Surrogate-model predictions

At the surrogate r2SCAN+rVV10 level, Nb3Sn(110) [Pm-3n] grown on HfSi2(001) [Cmcm] shows an interface separation energy of 4.15 J/m2.
At the surrogate r2SCAN+rVV10 level, the Ni(111)/valentinite-type Sb2O3(100) interface (remark: this method failed a lab check: a work of adhesion's change between two substrates) shows a work of interfacial separation per unit area of 0.76 J/m2.
At the surrogate r2SCAN+rVV10 level, SrPd2(100) [Fd-3m] grown on ZrTe(10-10) [P-6m2] shows an interface separation energy of 1.53 J/m2.
According to surrogate r2SCAN+rVV10, Au(111) [Fm-3m] grown on SiSe2(010) [Ibam] (remark: this method failed a lab check: work of separation) has an interface separation energy of 0.41 J/m2.
At the surrogate r2SCAN+rVV10 level, VRh3(100) [Pm-3m] grown on Ta(100) [Im-3m] shows an interface separation energy of 5.11 J/m2.
According to surrogate r2SCAN+rVV10, Sr3Ti2O7(001) [I4/mmm] grown on ZnGeAs2(100) [I-42d] has an interface separation energy of 1.07 J/m2.
At the surrogate r2SCAN+rVV10 level, I4/mmm Gd2BiO2(001) on P63/mmc Ta2AlC(0001) shows an interface separation energy of 3.35 J/m2.
At the surrogate r2SCAN+rVV10 level, Mo5Si3(110) [I4/mcm] grown on Li(110) [Im-3m] shows an interface separation energy of 2.32 J/m2.